ML-r²SCAN+rVV10 with HSE06 band edges gives the tetragonal ZrO2(101)/Gd3BiO3(100) heterojunction (remark: 4f levels left out) a CBM of ZrO2 relative to Gd3BiO3 of -0.17 eV. ML-r²SCAN+rVV10 with HSE06 band edges gives the Ar(110)/BAs(110) heterojunction a CBM of Ar relative to BAs of 3.20 eV. ML-r²SCAN+rVV10 with HSE06 band edges predicts that the AlWO4(20-1)/La2Hf2O7(110) heterojunction has a CBM of AlWO4 relative to La2Hf2O7 of -3.44 eV. ML-r²SCAN+rVV10 with HSE06 band edges gives I4/mcm Ba3TiS5(001) on P-3m1 BaMg2Bi2(0001) a CBM of Ba3TiS5 relative to BaMg2Bi2 of 0.02 eV. ML-r²SCAN+rVV10 with HSE06 band edges gives the La2O2Te(101)/MgF2(100) heterojunction a CBM of La2O2Te relative to MgF2 of 0.55 eV. ML-r²SCAN+rVV10 with HSE06 band edges predicts that P63mc BeO(10-10) on I-42d MgGeAs2(001) has a CBM of BeO relative to MgGeAs2 of 4.25 eV. ML-r²SCAN+rVV10 with HSE06 band edges predicts that the ZrSiO4(110)/BaSnO3(100) heterojunction has a CBM of ZrSiO4 relative to BaSnO3 of 3.05 eV. ML-r²SCAN+rVV10 with HSE06 band edges gives the La2O2Te(101)/CaCd2As2(0001) heterojunction a CBM of La2O2Te relative to CaCd2As2 of 0.89 eV.